Output of a DFT surrogate for real and hypothetical materials

At the ML-r²SCAN with HSE06 band edges level, a film of ScNiGa2 on Ge (110) (remark: this method failed a lab check) shows an electron Schottky barrier of 0.4 eV.

According to ML-HSE06 with spin–orbit coupling, InAlAs (12.5% In)/GaAsSb (50% Sb) (substrate: GaSb(001)) (remark: this method failed a lab check) has an E_v(first layer) - E_v(second layer) of -0.6 eV.

At the ML-r²SCAN level, AlWMo3S8 (space group R3m) shows a valence-band hole effective mass of 4 m_0.

At the ML-r²SCAN+rVV10 level, a cubic GaP (110)/tetragonal Ba2PbO4 (001) junction (remark: this method failed a lab check) shows a W_sep of 0.8 J/m².

According to ML-r²SCAN+rVV10 with HSE06 band edges, Dy-site Zr (ZrDy) in DyI3 (space group R-3) (remark: further charges may be stable; 4f levels left out) has a (0/−) acceptor level above the valence band of 3.1 eV.

According to ML-r²SCAN, Ti2NbNi2Al2 (space group R-3m) has a formation energy per atom of -0.5 eV/atom.

At the ML-r²SCAN+rVV10 with HSE06 band edges level, Fd-3m Ge(111) on Pnnm OsAs2(010) shows an E_v(film) - E_v(substrate) of 1.0 eV.

According to ML-r²SCAN+rVV10, Bi4Mn3S (space group Pm) has an estimated band gap of 0.0 eV.

At the ML-vdW-DF-cx level, CuAl2Se4 (space group Cmm2) shows a formation energy per atom of -0.6 eV/atom.

At the ML-r²SCAN+rVV10 level, a tetragonal SnO (001)/cubic ZnSe (100) junction, coincidence cell 2 (remark: this method failed a lab check) shows a W_sep of 0.4 J/m².

According to ML-r²SCAN, a neutral vacancy on the K sublattice (VK) in KLaW2O8 (space group I-4) (K-rich limit) has a formation energy E_f of 6.0 eV.

At the ML-r²SCAN with HSE06 band edges level, Y-site Ga (Ga_Y) in YVO4 (space group Cmcm) (remark: further charges may be stable) shows a (+/0) donor level above the valence band of 1.1 eV.